A fitted model's guesses for real and hypothetical materials:

[ML-r2SCAN+rVV10] tin(100) in contact with VSi-terminated trivanadium silicide (001) (remark: this method failed a lab check): separation work = 2.53 J/m^2